Values estimated by a neural network for known or invented materials (not calculations):

crystal; symmetry; method; refractive index at a wavelength of 589 nm
rhombohedral Rb2MoGaCl6; R3m, No. 160; ML-r2SCAN+rVV10 shifted to the HSE06 gap; 1.97
monoclinic K2CrAsO6; P2/c, No. 13; ML-r2SCAN+U shifted to the HSE06 gap; 1.87